Surrogate-model predictions

surrogate r²SCAN+rVV10 gives W(110) (Im-3m)/Cu3Ge(001) (Pmmn) an ideal work of separation of 3.66 J/m2.